1. melt-quenched amorphous (MgO)0.622(SiO2)0.267(Al2O3)0.111: ML-DFT (r2SCAN) (remark: a learned potential made the glass) formation energy -2.95 eV atom⁻¹